{"compound": "Tl(0001) on RuO2(100) (rutile structure)", "method": "ML-r2SCAN+rVV10", "remark": "this method failed a lab check", "W_adh (upper limit 2 × metal surface energy) [J/m²]": 0.92}
{"compound": "Fr3LaTe2O9", "space_group": "Pmm2", "method": "ML-r2SCAN+SOC", "linear-in-k valence-band spin-splitting parameter [eV Å]": 0.0922}
{"compound": "Rb3SrNp2O9", "space_group": "P3m1", "method": "ML-HSE06 hybrid DFT", "optical birefringence": 0.023}
{"compound": "Ca2Cd4GeSeS6", "space_group": "Immm", "method": "ML-r2SCAN shifted to the HSE06 gap", "optical constant n at 589 nm": 3.11}
{"compound": "C2H6KN4O4P", "space_group": "Fdd2", "method": "ML-r2SCAN+rVV10", "zero-point vibrational energy [meV per atom]": 187}
{"compound": "FrK2Sb", "space_group": "Fm-3m", "method": "ML-r2SCAN+rVV10", "phonon free energy F_ph(50 K) [meV per atom]": 11.4}
{"compound": "NbCuGeTe3", "space_group": "Ccce", "method": "ML-r2SCAN meta-GGA", "phonon free energy F_ph(600 K) [meV per atom]": -185}
{"compound": "MgCaO2", "space_group": "Pmc21", "method": "ML-r2SCAN meta-GGA", "largest shear piezoelectric strain coefficient [pC/N]": 34}
{"compound": "LiSrWF8", "space_group": "I-4", "method": "ML-r2SCAN+U shifted to the HSE06 gap", "optical absorption coefficient for vertical transitions at a wavelength of 589 nm [per μm]": 0.0}
{"compound": "K3MoO3(TaO4)", "space_group": "C2/m", "method": "ML-r2SCAN meta-GGA", "frequency of the strongest IR mode [1/cm]": 762}
{"compound": "Y2AgCuO4", "space_group": "P2/c", "method": "ML-r2SCAN shifted to the HSE06 gap", "Δn(589 nm)": 0.124}
{"compound": "LaAu5In", "space_group": "I-4m2", "method": "ML-r2SCAN meta-GGA", "⟨ε_2^inter⟩ (800–2500 nm)": 39.7}
{"compound": "PtOS", "space_group": "R-3m", "method": "ML-r2SCAN+rVV10 shifted to the HSE06 gap", "ideal solar cell efficiency for a 0.5 μm thick absorber with direct absorption only [%]": 10.9}
{"compound": "CaCr2Ga20", "space_group": "Fd-3m", "method": "ML-r2SCAN meta-GGA", "phonon free energy F_ph(100 K) [meV per atom]": 20.1}
{"compound": "Rb3Ba2US6", "space_group": "C2/m", "method": "ML-r2SCAN+rVV10", "hole effective mass along c [mₑ]": 32}
{"compound": "Sr12InGa6", "space_group": "Im-3", "method": "ML-r2SCAN meta-GGA", "L*": 77.7}